Surrogate-model predictions

[ML-r²SCAN+rVV10] Ca(111) [Fm-3m]/Nb3Sn(111) [Pm-3n] interface: ideal work of separation (W_sep) = 2.04 J/m²
[ML-r²SCAN+rVV10] Ir3Ge7(110) [Im-3m]/SnS(100) [Pnma] interface (remark: this method failed a lab check: work of separation): ideal work of separation (W_sep) = 0.89 J/m²
[ML-r²SCAN+rVV10] Ru2Si(001) [Pnma]/LaGaO3(001) [Pnma] interface (remark: this method failed a lab check: work of separation): ideal work of separation (W_sep) = 2.2 J/m²
[ML-r²SCAN+rVV10] VH2(110) [Fm-3m]/Ag(110) [Fm-3m] interface: ideal work of separation (W_sep) = 2.28 J/m²
[ML-r²SCAN+rVV10] CuAu(101) on top of Ti-terminated Ti2AlN(0001) (remark: this method has passed no lab check, and failed one on pairs that react): separation work = 4.33 J/m²
[ML-r²SCAN+rVV10] CaAg(010) [Cmcm]/Hf2Si(101) [I4/mcm] interface: ideal work of separation (W_sep) = 1.75 J/m²
[ML-r²SCAN+rVV10] HoTe(100) [Fm-3m]/Ca2Sn(100) [Pnma] interface (remark: this method failed a lab check: work of separation): ideal work of separation (W_sep) = 0.83 J/m²
[ML-r²SCAN+rVV10] ScPd3(110) [Pm-3m]/Ba3As14(010) [P2_1/c] interface (remark: this method failed a lab check: work of separation): ideal work of separation (W_sep) = 1.93 J/m²
[ML-r²SCAN+rVV10] ScAl3(111) [Pm-3m]/SrPd2(111) [Fd-3m] interface: ideal work of separation (W_sep) = 2.43 J/m²
[ML-r²SCAN+rVV10] Al(111) on top of Ca-terminated CaSnO3(010) (remark: this method failed a lab check: a work of adhesion's change between two substrates): separation work = 1.3 J/m²
[ML-r²SCAN+rVV10] Fe(110) on top of CoSi(001) (remark: this method has passed no lab check, and failed one on pairs that react): separation work = 3.75 J/m²
[ML-r²SCAN+rVV10] VH2(111) [Fm-3m]/Ca2GeO4(010) [Pnma] interface (remark: this method failed a lab check: work of separation): ideal work of separation (W_sep) = 0.78 J/m²